Machine-learning estimates, not calculations

formula; space group; system; functional; result
alpha-Al₂O₃; R-3c; C in an interstitial position paired with Co in an interstitial position; ML-estimated HSE06; binding energy (positive if they attract) (C_i(+4) + Co_i(+2) → C_i–Co_i(+6)) -2.33 eV
α-Ge; -; substitutional As dopant paired with a substitutional I dopant; ML-predicted HSE06; binding energy (positive if they attract) (As_Ge(+1) + I_Ge(+1) + 2 e⁻ → As_Ge–I_Ge(0)) 0.83 eV
GaAs; F-43m; C migration by the vacancy mechanism, zinc-blende, on As's site, paired with a vacancy of As, charge +2; ML-HSE06; migration barrier 2.39 eV
beta-Si₃N₄; -; substitutional Ga impurity at the Si site paired with a substitutional Zr impurity at the Si site; ML-estimated HSE06; binding energy (positive if they attract) (Ga_Si(0) + Zr_Si(0) → Ga_Si–Zr_Si(0)) 0.08 eV
TiO2; I41/amd; As migration by the vacancy mechanism, anatase, on Ti's site, paired with a vacancy of Ti, charge -3; surrogate r2SCAN; migration barrier 2.48 eV
2H-WSe₂; -; substitutional N impurity at the Se site paired with Mn in an interstitial position; ML-estimated HSE06; binding energy (positive if they attract) (Fermi level at the valence band's top) 1.29 eV
Si; Fd-3m; Co migration by the interstitial mechanism, diamond-cubic, charge +3; ML-estimated r2SCAN; migration barrier 0.98 eV
wurtzite ZnO; P6₃mc; substitutional F impurity at the O site paired with C in an interstitial position; ML-HSE06; binding energy (positive if they attract) (Fermi level at the conduction band's bottom) 0.3 eV